# ML estimates for real and hypothetical materials

tetragonal YB4 (100)/fcc Cu (111)
functional: ML-r²SCAN+rVV10
CPD: -1.12 eV